About these data: all values are estimated by a machine-learned model of the named method and are neither calculated nor measured. Some random noise has been added.

With the surrogate HSE06 functional, the neutral-pair binding energy (positive when the pair is more stable than its separate neutral parts) for the nearest-neighbour pair of Hf substituting for Cu and Au on the Cu sublattice in Cu2O works out to about 0.7 eV.
We consider one Sn atom in place of a host Si atom with substitutional Pt on the Si site as its nearest neighbour in 4H-SiC, for which the surrogate HSE06 defect-pair binding energy (all species neutral, positive for attraction) is 0.3 eV.
Using surrogate HSE06, we find that the neutral complex binding energy for H at an interstitial site as a nearest neighbour of O at an interstitial site in ZnO (P63mc) is 2.7 eV.
Based on surrogate HSE06, the complex binding energy (sum of the two neutral formation energies minus that of the neutral pair) for interstitial Au in the first coordination shell of the Hf interstitial in Hf0.5Zr0.5O2 in hafnia's polar orthorhombic form, with Hf and Zr in alternate (001) planes is estimated at 2.9 eV.
